A fitted model's guesses.

ML-r²SCAN predicts that the (10-11) face of rhombohedral C2Ni17 (space group R-3m, rhombohedral) has a work function Φ of 4.71 eV.